{"compound": "AlPd₂La₂", "space_group": "Immm", "method": "ML-r²SCAN", "plasma frequency [eV]": 3.63}
{"compound": "Ru₂Cu₂O₅", "space_group": "P2₁", "method": "ML-r²SCAN", "plasma frequency [eV]": 0.79}
{"compound": "La₅V₈As₁₂Ru₂₁Au₄", "space_group": "Pmmn", "method": "ML-r²SCAN", "plasma energy in r2SCAN [eV]": 1.88}
{"compound": "ZnCoCa₂", "space_group": "Fm-3m", "method": "ML-r²SCAN", "plasma frequency [eV]": 3.21}
{"compound": "In₅Ni₂Y", "space_group": "Immm", "method": "ML-r²SCAN", "plasma frequency [eV]": 4.50}
{"compound": "InRh₆Y₅", "space_group": "Immm", "method": "ML-r²SCAN", "plasma frequency [eV]": 3.41}
{"compound": "Co₂Y₃Te₂", "space_group": "P-3m1", "method": "ML-r2SCAN+rVV10", "plasma frequency [eV]": 2.06}
{"compound": "In₄Pd₂SrLa", "space_group": "C2", "method": "ML-r²SCAN", "plasma frequency [eV]": 3.22}
{"compound": "Sr₂Bi₂O", "space_group": "P4/mmm", "method": "ML-r2SCAN+rVV10", "plasma frequency [eV]": 4.80}
{"compound": "AlZn₄Pt₃Ra₂", "space_group": "P-4m2", "method": "ML-r²SCAN", "plasma frequency [eV]": 4.06}
{"compound": "SnZnCu", "space_group": "Cmcm", "method": "ML-r²SCAN", "plasma frequency [eV]": 7.16}
{"compound": "AuSn₅CoCa₉", "space_group": "P4/mmm", "method": "ML-r²SCAN", "plasma frequency [eV]": 3.27}
{"compound": "ordered Mg₁.₅Zn₀.₅Sn", "space_group": "P-3m1", "method": "ML-r²SCAN", "plasma frequency [eV]": 6.24}
{"compound": "Au₃Sn₃Mg₂SrBa₈", "space_group": "P2/m", "method": "ML-r²SCAN", "plasma frequency [eV]": 1.58}
{"compound": "Pd₅CaTe₂", "space_group": "I4/mmm", "method": "ML-r²SCAN", "plasma frequency [eV]": 3.43}
{"compound": "FeTe₆As₂", "space_group": "Cmmm", "method": "ML-r2SCAN, from the Fermi surface", "mean plasma frequency [eV]": 3.89}
{"compound": "PtLuB₂", "space_group": "Pnma", "method": "ML-r²SCAN", "plasma frequency [eV]": 3.20}
{"compound": "AuCu₃Ca₂As₄", "space_group": "P-4m2", "method": "ML-r²SCAN", "plasma frequency [eV]": 4.50}
{"compound": "PtCa₂As₂", "space_group": "C2/m", "method": "ML-r²SCAN", "plasma frequency [eV]": 2.62}
{"compound": "Mg₂NiAs₂Pd₆Au₉", "space_group": "P3m1", "method": "ML-r²SCAN", "plasma frequency [eV]": 4.35}
{"compound": "Sn₃Pd₁₂Sc", "space_group": "P4/mmm", "method": "ML-r²SCAN", "plasma frequency [eV]": 2.70}
{"compound": "MnTa", "space_group": "Pm-3m", "method": "ML-r2SCAN, from the Fermi surface", "mean plasma frequency [eV]": 4.59}
{"compound": "Zr3Be4Bi2", "space_group": "P-3m1", "method": "ML-r2SCAN+rVV10", "plasma frequency [eV]": 2.87}
{"compound": "Rh₄PtV₅", "space_group": "Pmmm", "method": "ML-r²SCAN", "plasma frequency [eV]": 4.52}
{"compound": "Cu₂CoZr₃", "space_group": "Cmmm", "method": "ML-r²SCAN", "plasma frequency [eV]": 3.29}
{"compound": "ZnRh₂Y₂", "space_group": "P-3m1", "method": "ML-r²SCAN", "plasma frequency [eV]": 4.29}
{"compound": "Pd₇MnSb₂As₂", "space_group": "I4/mmm", "method": "ML-r²SCAN", "plasma frequency [eV]": 4.57}
{"compound": "Co₃MnSr₄O₁₂", "space_group": "Im-3m", "method": "ML-r2SCAN+U", "plasma frequency [eV]": 2.67}
{"compound": "ZrTaS4", "space_group": "C2/m", "method": "ML-r2SCAN+rVV10", "plasma frequency [eV]": 3.70}
{"compound": "Ti2FeCoSi", "space_group": "C2/m", "method": "ML-r²SCAN", "plasma frequency [eV]": 2.17}
{"compound": "V4Si3As5", "space_group": "P-42m", "method": "ML-r²SCAN", "plasma frequency [eV]": 2.13}
{"compound": "Sn₂Ni₄Sr", "space_group": "I4/mcm", "method": "ML-r²SCAN", "plasma frequency [eV]": 3.46}